Machine-learning estimates for real and hypothetical materials

Ce(PO4)Cl (space group No. 148) by ML-HSE06 -> estimated energy band gap 2.52 eV
RbK2GdNb2O8 (space group Pmm2) by ML-HSE06 -> estimated energy band gap 4.18 eV
NaBi2SbO6 (space group No. 205) by ML-HSE06 -> estimated energy band gap 4.39 eV
La6Si5Ni2 (space group No. 59) by ML-HSE06 -> estimated energy band gap 0.00 eV
RbPbSbCl6 (space group No. 149) by ML-HSE06 -> estimated energy band gap 4.06 eV
SrVAgO4 (space group C2/m) by ML-HSE06 -> estimated energy band gap 3.78 eV
Ba3PtSn2O9 (space group No. 164) by ML-HSE06 -> estimated energy band gap 1.55 eV
CsHBrF (space group Ima2) by ML-HSE06 -> estimated energy band gap 5.86 eV
Ba5SnCl5 (space group R-3m) by ML-HSE06 -> estimated energy band gap 0.00 eV
Ag2ZnGeSe4 (space group No. 31) by ML-HSE06 -> estimated energy band gap 1.05 eV
ZnSnPAs (space group Cc) by ML-HSE06 -> estimated energy band gap 1.21 eV
Y2Lu2Ag2SOF10 (space group No. 156) by ML-HSE06 -> estimated energy band gap 3.65 eV
V2MoTe5Se (space group Cm) by ML-HSE06 -> estimated energy band gap 0.00 eV
KLiZn2As2 (space group No. 164) by ML-HSE06 -> estimated energy band gap 1.35 eV
ScInHfS5 (space group R-3m) by ML-HSE06 -> estimated energy band gap 1.97 eV
Ba3LiSc6Mo2O14 (space group No. 194) by ML-HSE06 -> estimated energy band gap 0.04 eV
Hg11H9Cl2Hf3O (space group No. 2) by ML-HSE06 -> estimated energy band gap 0.00 eV
AgCrCl2 (space group R-3m) by ML-HSEsol -> estimated energy band gap 0.00 eV
Al2CTe (space group P3m1) by ML-DD-RSH-CAM -> estimated energy band gap 1.04 eV
HoTa3O9 (space group No. 11) by ML-HSE06 (remark: 4f levels left out) -> estimated energy band gap 4.93 eV
Sr5Ta2SnTeO10 (space group Cm) by ML-HSE06 -> estimated energy band gap 2.36 eV
Ag2MgAsSe4 (space group I-4) by ML-HSE06 -> estimated energy band gap 0.00 eV
HgMnNiF6 (space group No. 102) by ML-HSE06 -> estimated energy band gap 2.43 eV
Sn8Ge7VF48 (space group No. 69) by ML-HSE06 -> estimated energy band gap 2.58 eV
Cs4PbAsGe2 (space group No. 82) by ML-HSE06 -> estimated energy band gap 0.93 eV
Hg2W5O16 (space group P2/c) by ML-HSE06 -> estimated energy band gap 3.25 eV
NaMnF4 (space group No. 14) by ML-HSE06 -> estimated energy band gap 3.89 eV
Gd4NiTe2 (space group Pnma) by ML-HSE06 -> estimated energy band gap 0.00 eV
C8H7FO2 (space group No. 4) by ML-HSE06 -> estimated energy band gap 4.43 eV
NaAlS2 (space group R-3m) by ML-HSE06 -> estimated energy band gap 3.82 eV
Sc4NbV3Bi2Rh8Se6 (space group P3m1) by ML-HSE06 -> estimated energy band gap 0.43 eV
GdLu2H3O3 (space group No. 62) by ML-HSE06 -> estimated energy band gap 4.32 eV